Calculated results with some random noise added

At the approximate HSE06 level, a defect pair of vanadium substituting for Si and the C vacancy in 4H-silicon carbide shows a binding energy (positive if they attract) (vanadium_Si(0) + v_C(+2) → vanadium_Si–v_C(+2)) of 0.84 eV. At the approximate HSE06 level, the F(O)–Y(Zr) complex in monoclinic zirconia [P2_1/c, no. 14] shows a binding energy (positive if they attract) (F_O(+1) + Y_Zr(0) → F_O–Y_Zr(+1)) of 0.04 eV. At the approximate HSE06 level, the Ge(Si)–S(O) complex in α-quartz silica (remark: the host may rearrange around Ge_Si–S_O(-2)) shows a binding energy (positive if they attract) (Ge_Si(-1) + S_O(0) + e⁻ → Ge_Si–S_O(-2)) of 1.55 eV. According to approximate HSE06, the Si(Hf)–Zr(Hf) complex in monoclinic hafnium oxide (remark: some electrons of Si_Hf–Zr_Hf(-2) may be the host's own; some electrons of Si_Hf(-2) may be the host's own) has a binding energy (positive if they attract) (Si_Hf(-2) + Zr_Hf(0) → Si_Hf–Zr_Hf(-2)) of -0.17 eV. According to approximate HSE06, Si on Al's site next to a vacancy of Al in zinc-blende AlAs [F-43m] (remark: Si_Al–v_Al can rearrange into a lower defect; v_Al can rearrange into a lower defect) has a binding energy (positive if they attract) (Si_Al(+1) + v_Al(-1) → Si_Al–v_Al(0)) of 0.26 eV. According to approximate HSE06, the Mg(Al)–Y(Al) complex in alpha-alumina [R-3c, no. 167] has a binding energy (positive if they attract) (Mg_Al(0) + Y_Al(0) → Mg_Al–Y_Al(0)) of 0.3 eV. At the approximate HSE06 level, the In(Si)–F(i) complex in Si (silicon) shows a binding energy (positive if they attract) (between neutral defects) of 2.07 eV. According to approximate HSE06, Ca on Ga's site next to Fe on Ga's site in wurtzite GaN [P63mc] has a binding energy (positive if they attract) (Ca_Ga(-1) + Fe_Ga(0) → Ca_Ga–Fe_Ga(-1)) of 0.02 eV. According to approximate HSE06, Al on B's site next to B on N's site in h-BN [P63/mmc] (remark: Al_B–B_N(+3) may not be converged; B_N(+1) may not be converged) has a binding energy (positive if they attract) (Al_B(0) + B_N(+1) + 2 h⁺ → Al_B–B_N(+3)) of 3.5 eV. According to approximate HSE06, Se on As's site next to a vacancy of As in zinc-blende GaAs [F-43m] (remark: the host may rearrange around Se_As–v_As(0); Se_As–v_As can rearrange into a lower defect; v_As can rearrange into a lower defect) has a binding energy (positive if they attract) (Fermi level at mid-gap) of 0.26 eV. According to approximate HSE06, the S(O)–Sn(Zn) complex in ZnO (zinc oxide) has a binding energy (positive if they attract) (S_O(0) + Sn_Zn(+1) + e⁻ → S_O–Sn_Zn(0)) of 0.23 eV. At the approximate HSE06 level, the F(O)–V(O) complex in C-type yttrium oxide shows a binding energy (positive if they attract) (F_O(0) + v_O(0) → F_O–v_O(0)) of -0.01 eV.